Neural-network predictions for possibly hypothetical materials (not first-principles results):

When a (010)-oriented PdTi6S12 surface (C2/m) is calculated with ML-r²SCAN+rVV10, the work function is 5.60 eV.
We ran ML-r²SCAN+rVV10 on glassy Ge44Sb36Te10Se10 (remark: a learned potential made the glass) and found that its Young's modulus E is 40.1 GPa.
We ran ML-r²SCAN on NbV5Co3Rh12 (C2/m) and found that its shear modulus μ is 116 GPa.
When BaTiO3/CaZrO3 on La0.5Y0.5ScO3(001) is calculated with an ML model of a dielectric-dependent hybrid with spin–orbit coupling (remark: this method failed a lab check), the electron barrier from BaTiO3 into CaZrO3 is 2.20 eV.
When CdBeSe2 (I-42d) is calculated with ML-r²SCAN+rVV10, the direction-averaged phonon thermal conductivity of the isotopically pure crystal at 300 K from the Boltzmann transport equation with r2SCAN is 7.5 W/(m K).
We ran ML-r²SCAN+rVV10 on amorphous Zn68Hf18Si14 oxide (remark: a learned potential made the glass) and found that its per-atom formation energy is -2.31 eV per atom.
We ran ML-r²SCAN on an aluminum-on-hafnium substitution in hafnium oxide (P21/c) (remark: further charges may be stable) and found that its acceptor ionization energy (0/-) is 0.97 eV.
We ran ML-r²SCAN on Ba8Sr7CaZn8F48 (I-4) and found that its clamped-ion permittivity ε_∞ computed with the r2SCAN functional is 2.29.
We ran ML-r²SCAN+rVV10 on monolayer GaTe on Cu3Au(111) and found that its unrelaxed separation energy per unit area is 0.73 J m⁻².
We ran ML-r²SCAN on the S impurity in Ti at T = 500 K and found that its grain boundary segregation free energy is -0.51 eV.
We ran ML-r²SCAN on glassy 66.2SiO2-27.4La2O3-6.4TiO2 (mol%) (remark: a learned potential made the glass) and found that its ΔE_form is -3.32 eV per atom.
When SmCoAsO (P4/nmm) is calculated with ML-HSE (remark: 4f levels left out), the estimated VBM–CBM gap is 0.00 eV.
When Li2ZrBr6 (Fm-3m) is calculated with ML-HSE, the ε_inf is 3.72.
When the interface between crystalline Nb3Al and a-HfO2 is calculated with ML-r²SCAN (remark: a learned potential made the glass), the unrelaxed interfacial separation energy per unit area is 2.79 J m⁻².
We ran ML-r²SCAN on the Ge impurity in Pd at T = 550 K and found that its grain boundary segregation free energy is -0.61 eV.
When Sr3FeAs3 (Cmcm) is calculated with ML-HSE, the estimated VBM–CBM gap is 0.95 eV.
When glassy 77Al2O3·15Ta2O5·8Lu2O3 is calculated with ML-r²SCAN with HSE06's shift (remark: a learned potential made the glass; this method failed a lab check), the estimated optical band gap (Tauc) is 5.19 eV.
When glassy C85H15 (2.661 g/cm3) is calculated with ML-r²SCAN+rVV10 (remark: a learned potential made the glass), the Young's modulus E is 474 GPa.
We ran ML-r²SCAN on Be3Cu on amorphous ZrO2 with 2 O/nm² between them (remark: a learned potential made the glass) and found that its unrelaxed interfacial separation energy per unit area is 3.67 J m⁻².
We ran ML-r²SCAN on a (011)-oriented KPd3Ga2 surface (Imma) and found that its work function is 2.98 eV.
When Sc5NbCo6 (Immm) is calculated with ML-r²SCAN, the estimated VBM–CBM gap is 0.00 eV.
When InAlAs2 (001) with a RhGa overlayer is calculated with ML-r²SCAN with HSE06 band edges (remark: this method failed a lab check), the Schottky barrier to the conduction band is 0.61 eV.
When monoclinic Ni3Sn4 (001)/tetragonal Cu2WS4 (001) is calculated with ML-r²SCAN+rVV10 (remark: this method failed a lab check), the work of interfacial separation is 0.52 J m⁻².
When glassy Ge87Sb13 is calculated with ML-r²SCAN+D3 (remark: a learned potential made the glass), the ΔE_form is -0.09 eV per atom.